Surrogate-model predictions

## AlB2-type YSi₂ (10-10)/MnTiO₃ (01-12) interface
estimated r²SCAN+rVV10 results
remark: this method failed a lab check: work of separation
separation work: 1.13 J m⁻²

## perovskite CaSnO₃ (010)/InN (10-10) interface
estimated r²SCAN+rVV10 results
separation work: 1.47 J m⁻²

## Pd (110)/ZnF₂ (101) interface
estimated r²SCAN+rVV10 results
remark: this method failed a lab check: work of separation
separation work: 0.92 J m⁻²

## PrAlO₃ (01-12)/Sr₂ZnN₂ (001) interface
estimated r²SCAN+rVV10 results
separation work: 1.37 J m⁻²

## Fm-3m Cu(111) on P21/c LaTaO4(001)
estimated r²SCAN+rVV10 results
remark: this method failed a lab check: work of separation
separation work: 0.81 J m⁻²

## IrGe₄ (0001)/DyCl₃ (001) interface
estimated r²SCAN+rVV10 results
remark: this method failed a lab check: work of separation
separation work: 0.43 J m⁻²

## SrS₂ (112)/AgAlS₂ (101) interface
estimated r²SCAN+rVV10 results
separation work: 1.08 J m⁻²

## 1T'-MoTe₂ (001)/FeAl₆ (100) interface
estimated r²SCAN+rVV10 results
separation work: 0.77 J m⁻²